Output of a DFT surrogate for possibly hypothetical materials (not first-principles results):

Formula & Functional & Valence offset (film less substrate) [eV] \\
\hline
CaSnO3(001) (Pnma)/BaZnOS(010) (Cmcm) junction & ML-r2SCAN+rVV10 with HSE06 band edges & -1.52 \\
AlP(100) (F-43m)/MgO(100) (Fm-3m) junction & ML-r2SCAN+rVV10 with HSE06 band edges & 2.77 \\
MgO(100) (Fm-3m)/ScAlN2(010) (Pmc21) [wurtzite (10-10)] junction & ML-r2SCAN+rVV10 with HSE06 band edges & -2.09 \\
CaSO4(100) (Cmcm)/BaSnO3(110) (Pm-3m) junction, fit 2 & ML-r2SCAN+rVV10 with HSE06 band edges & -0.73 \\
BP(111)B (F-43m)/MoTe2(0001) (P63/mmc) junction & ML-r2SCAN+rVV10 with HSE06 band edges & -0.20 \\
I-42m Zr3GeO8(001) on P42/m La2Pd2O5(111) & ML-r2SCAN+rVV10 with HSE06 band edges & -1.83 \\
SrIn2O4(100) (Pnma)/BaSnO3(100) (Pm-3m) junction & ML-r2SCAN+rVV10 with HSE06 band edges & -0.04 \\
CuGaSe2(101) (I-42d)/LaAlO3(110) (Pm-3m) junction, fit 2 & ML-r2SCAN+rVV10 with HSE06 band edges & 2.74 \\
CuAlTe2(001) (I-42d)/BN(110) (F-43m) junction & ML-r2SCAN+rVV10 with HSE06 band edges & 1.79 \\
SrZrO3(001) (Pnma)/C(111) (Fd-3m) junction & ML-r2SCAN+rVV10 with HSE06 band edges & -2.01 \\
SiS2(110) (Ibam)/HfZrO4(001) (P21) [ferroelectric hafnia (100)] junction & ML-r2SCAN+rVV10 with HSE06 band edges & 1.32 \\
YScO3(100) (Pnma)/Cu3TaTe4(100) (P-43m) junction & ML-r2SCAN+rVV10 with HSE06 band edges & -2.20 \\
BaZrO3(100) (Pm-3m)/Al2O3(01-12) (R-3c) junction & ML-r2SCAN+rVV10 with HSE06 band edges & 0.42 \\
Rb2S5(001) (P212121)/ZrO2(001) (P42/nmc) junction & ML-r2SCAN+rVV10 with HSE06 band edges & 2.48 \\
SrSb2O6(10-12) (P-31m)/CaNb2O6(100) (Pbcn) junction & ML-r2SCAN+rVV10 with HSE06 band edges & -1.00 \\
InSb(110) (F-43m)/SrHCl(001) (P4/nmm) junction & ML-r2SCAN+rVV10 with HSE06 band edges & 2.27 \\